Machine-learning estimates, not calculations

According to ML-HSE06, a silicon-on-carbon antisite adjacent to arsenic incorporated on the carbon sublattice in 4H-carborundum (remark: shallow levels aren't counted) has a transition level below conduction band (+2/+1) of 2.96 eV.

According to ML-HSE06, Ag on Hf's site next to S on O's site in monoclinic HfO2 (P21/c) has a binding energy (positive if they attract) (Ag_Hf(-1) + S_O(+6) → Ag_Hf–S_O(+5)) of 4.33 eV.